Machine-learning estimates for materials that may not exist (not calculations).

ML-DFT-r2SCAN predicts that La12SnGe4Se28 (space group P1) has an effective mass (holes) of 1.95 m_0.
ML-r2SCAN+rVV10 predicts that monoclinic Ga2BaF6 (space group C2/m, no. 12) has an effective mass (holes) of 2.32 m_0.
ML-r2SCAN+rVV10 gives tetragonal Cs8PdI6 (space group P4/mmm, no. 123) an effective mass (holes) of 2.35 m_0.
ML-r2SCAN+rVV10 gives monoclinic C8F16Br2O2Se (space group C2/c, no. 15) an effective mass (holes) of 11.1 m_0.
ML-DFT-r2SCAN gives tetragonal Sr9InPb3Br5F24 (space group P4mm, no. 99) an effective mass (holes) of 3.8 m_0.
ML-DFT-r2SCAN gives tetragonal DyScIn2Te6 (space group P-42_1m, no. 113) an effective mass (holes) of 0.57 m_0.
ML-r2SCAN+rVV10 gives triclinic NbInAu2S2O2 (space group P-1, no. 2) an effective mass (holes) of 0.49 m_0.
ML-DFT-r2SCAN predicts that Rb3Gd3Mo4N12 (space group Cmcm) has an effective mass (holes) of 2.28 m_0.
ML-r2SCAN+rVV10 predicts that monoclinic RbCdAlP2 (space group C2/m, no. 12) has an effective mass (holes) of 0.80 m_0.
ML-r2SCAN+U gives monoclinic MgFe5O9 (space group P2_1/c, no. 14) an effective mass (holes) of 4.6 m_0.
ML-r2SCAN+rVV10 predicts that C8H10Br2 (space group C2/c) has an effective mass (holes) of 3.9 m_0.
ML-r2SCAN+U predicts that monoclinic CuFeMo2O8 (space group C2/m, no. 12) has an effective mass (holes) of 12.3 m_0.
ML-r2SCAN+rVV10 gives hexagonal Ba4Pt2HfTiO12 (space group P6_3mc, no. 186) an effective mass (holes) of 3.7 m_0.
ML-r2SCAN+rVV10 predicts that triclinic C17H14AuN3I (space group P-1, no. 2) has an effective mass (holes) of 5.5 m_0.
ML-r2SCAN+rVV10 gives monoclinic BiICl2 (space group C2/m, no. 12) an effective mass (holes) of 2.00 m_0.
ML-r2SCAN+U predicts that trigonal AgNiAlF6 (space group P-31c, no. 163) has an effective mass (holes) of 8.9 m_0.
ML-r2SCAN+rVV10 gives monoclinic C8H10BaN2O7 (space group C2/c, no. 15) an effective mass (holes) of 7.7 m_0.
ML-DFT-r2SCAN gives monoclinic boron trioxide (B2O3) (space group P2_1/c, no. 14) an effective mass (holes) of 5.7 m_0.
ML-r2SCAN+U gives triclinic Pt2B2O5 (space group P1, no. 1) an effective mass (holes) of 1.78 m_0.
ML-r2SCAN+rVV10 gives triclinic C22H22S4NiO4 (space group P-1, no. 2) an effective mass (holes) of 10.3 m_0.
ML-r2SCAN+rVV10 predicts that rhombohedral Cs3La3US8 (space group R-3m, no. 166) has an effective mass (holes) of 10.0 m_0.
ML-DFT-r2SCAN gives monoclinic Li3BP2O8 (space group C2/c, no. 15) an effective mass (holes) of 8.4 m_0.
ML-r2SCAN+U gives Rb5Pa2FeI4Br12 (space group R3m) an effective mass (holes) of 24.6 m_0.
ML-r2SCAN+rVV10 predicts that C6H6FNa (space group Pca21) has an effective mass (holes) of 6.1 m_0.
ML-DFT-r2SCAN predicts that monoclinic Sc4Ge3O12 (space group P2_1/m, no. 11) has an effective mass (holes) of 5.2 m_0.
ML-r2SCAN+rVV10 gives Li2Mg2(PO4)2(OH)2·5H2O (space group C2/c) an effective mass (holes) of 16.3 m_0.
ML-DFT-r2SCAN predicts that triclinic Na2CaCoF6 (space group P1, no. 1) has an effective mass (holes) of 45 m_0.
ML-r2SCAN+rVV10 predicts that Fr2ZrBr6 (space group Fm-3m) has an effective mass (holes) of 1.90 m_0.
ML-r2SCAN+rVV10 predicts that orthorhombic Li6Sc2AlIn3Te12 (space group Fmmm, no. 69) has an effective mass (holes) of 0.49 m_0.
ML-r2SCAN+rVV10 predicts that monoclinic H4C4NO (space group C2/c, no. 15) has an effective mass (holes) of 5.4 m_0.
ML-HSE06 with spin-orbit coupling where it matters, averaged at 300 K predicts that tetragonal Tl2BeIn4F8 (space group P-4n2, no. 118) (carriers: holes) has an average hole effective mass (HSE06) of 1.74 m_0.
ML-DFT-r2SCAN gives SrYScO4 (space group Pnma) an effective mass (holes) of 2.42 m_0.